Values estimated by a neural network for known or invented materials (not simulated directly)

ML-HSE predicts that interstitial Te in Zn2TeSe (P-4m2) (remark: further charges may be stable) has a trap depth Ec − Et (1+/0) of 1.61 eV.
ML-r2SCAN with HSE06 band edges gives a Br_S center in Ba3PtZrS6 (Cc, monoclinic) (remark: further charges may be stable) a trap depth Ec − Et (1+/0) of 0.33 eV.
ML-r2SCAN with HSE06 band edges predicts that O on As's site in GaAs (P63mc) (remark: further charges may be stable) has a trap depth Ec − Et (1+/0) of 0.67 eV.
ML-DD-RSH-CAM gives a B_Si center in SiS2 (P2_1/c, monoclinic) (remark: further charges may be stable) a trap depth Ec − Et (1+/0) of 3.43 eV.
ML-HSE gives interstitial O in CaHfO3 (Pnma) (remark: further charges may be stable) a trap depth Ec − Et (1+/0) of 5.36 eV.
ML-r2SCAN+rVV10 with HSE06 band edges predicts that F on Se's site in CsAs2Se3 (Pnma) (remark: further charges may be stable) has a trap depth Ec − Et (1+/0) of 0.75 eV.
ML-DD-RSH-CAM predicts that a H_i center in CuRhO2 (R-3m, rhombohedral) (remark: further charges may be stable) has a trap depth Ec − Et (1+/0) of 1.64 eV.
ML-r2SCAN with HSE06 band edges gives a Si_B center in MgB7 (Imma, orthorhombic) (remark: further charges may be stable) a trap depth Ec − Et (1+/0) of 0.06 eV.
ML-HSE gives a Rh_i center in BeRh2Se4 (Fd-3m, cubic) (remark: further charges may be stable) a trap depth Ec − Et (1+/0) of 0.59 eV.
ML-DD-RSH-CAM gives a H_i center in In4Ti3O12 (P1, triclinic) (remark: further charges may be stable) a trap depth Ec − Et (1+/0) of 0.63 eV.
ML-HSE predicts that a Ti_Ta center in Sr4RhTaO8 (Cmmm, orthorhombic) (remark: further charges may be stable) has a trap depth Ec − Et (1+/0) of 3.25 eV.
ML-HSE gives a Mo_Sn center in CuAlSnSe4 (I-4, tetragonal) (remark: further charges may be stable) a trap depth Ec − Et (1+/0) of 1.19 eV.
ML-HSE predicts that a H_i center in CdTe (P6_422, hexagonal) (remark: further charges may be stable) has a trap depth Ec − Et (1+/0) of 0.00 eV.
ML-HSE gives a Cl_O center in Ba2GaNbO6 (Fm-3m, cubic) (remark: further charges may be stable) a trap depth Ec − Et (1+/0) of 0.83 eV.
ML-r2SCAN with HSE06 band edges gives a Mo_As center in Sr2Zn2As3 (C2/m, monoclinic) (remark: further charges may be stable) a trap depth Ec − Et (1+/0) of 0.43 eV.
ML-HSE predicts that a Ni_In center in In2TiO5 (Pnma, orthorhombic) (remark: further charges may be stable) has a trap depth Ec − Et (1+/0) of 2.61 eV.
ML-HSE gives a Sb_Sn center in SrSnO3 (I4/mcm, tetragonal) (remark: further charges may be stable) a trap depth Ec − Et (1+/0) of 0.00 eV.
ML-r2SCAN with HSE06 band edges gives a La_Ba center in BaAc2O4 (I-42d, tetragonal) (remark: further charges may be stable) a trap depth Ec − Et (1+/0) of 0.06 eV.
ML-r2SCAN+rVV10 with HSE06 band edges predicts that a Sn_Ga center in LaGaOSe2 (Pca2_1, orthorhombic) (remark: further charges may be stable) has a trap depth Ec − Et (1+/0) of 0.87 eV.
ML-r2SCAN with HSE06 band edges predicts that an O_i center in CaY2O4 (Pna2_1, orthorhombic) (remark: further charges may be stable) has a trap depth Ec − Et (1+/0) of 4.77 eV.
ML-DD-RSH-CAM gives lithium-site vanadium in LiBeN (P2_1/c, monoclinic) (remark: further charges may be stable) a trap depth Ec − Et (1+/0) of 1.21 eV.
ML-r2SCAN with HSE06 band edges gives an O_i center in MgFe6Bi2O13 (P3, trigonal) (remark: further charges may be stable) a trap depth Ec − Et (1+/0) of 2.50 eV.
ML-r2SCAN with HSE06 band edges gives a Ca_Sr center in SrSc2O4 (Pnma, orthorhombic) (remark: further charges may be stable) a trap depth Ec − Et (1+/0) of 4.61 eV.
ML-r2SCAN with HSE06 band edges gives a Te_Ca center in Li10Ca2Te3Se4 (P-3m1, trigonal) (remark: further charges may be stable) a trap depth Ec − Et (1+/0) of 2.36 eV.
ML-HSE predicts that a B_i center in Sr3(BO3)2 (R-3c, rhombohedral) (remark: further charges may be stable) has a trap depth Ec − Et (1+/0) of 1.60 eV.
ML-HSE gives Sb on Ge's site in Ge2SiO6 (C2/c) (remark: further charges may be stable) a trap depth Ec − Et (1+/0) of 2.61 eV.
ML-HSE gives a Mo_Hf center in Hf2N2Se (P6_3/mmc, hexagonal) (remark: further charges may be stable) a trap depth Ec − Et (1+/0) of 0.75 eV.
ML-HSE predicts that a Zn_Li center in β-NaFeO2-type LiInSe2 (remark: further charges may be stable) has a trap depth Ec − Et (1+/0) of 0.04 eV.
ML-DD-RSH-CAM predicts that a Eu_Ca center in Ca2HfO4 (I4/mmm, tetragonal) (remark: further charges may be stable) has a trap depth Ec − Et (1+/0) of 2.71 eV.
ML-HSE predicts that a N_O center in Ra8TlSb4Rh3O24 (I4/m, tetragonal) (remark: further charges may be stable) has a trap depth Ec − Et (1+/0) of 1.40 eV.
ML-HSE predicts that Si on Ga's site in HgGa4P4Se (R3m) (remark: further charges may be stable) has a trap depth Ec − Et (1+/0) of 0.00 eV.
ML-HSE predicts that In on Cd's site in BeCdSn2As4 (I-4) (remark: further charges may be stable) has a trap depth Ec − Et (1+/0) of 0.00 eV.